Machine-learning estimates, not calculations

[ML-predicted r2SCAN+rVV10] WC-type ZrTe (112̄0) deposited on A15 Cr₃Si (100): work of separation = 2.62 J m-2